Estimates, from a fitted model

Columns: ML-estimated heat of formation [eV/atom]; ML-estimated highest phonon frequency [cm^-1]; ML-estimated shear modulus G [GPa]
Tb2Mg3SiGe2, -0.64 310 54
Cu2P3, -0.17 450 50.1
H2N (Fm-3m), -0.12 3400 7.5
Fe2Cu2Se5, -0.32 270 19.8
BiH3 (P-3c1, no. 165), 0.27 2400 7.5
Rb1.8Cs0.2TeBr6, -1.17 200 7.1
AsI5, -0.06 240 5.2
GaErTeO6, -2.35 740 75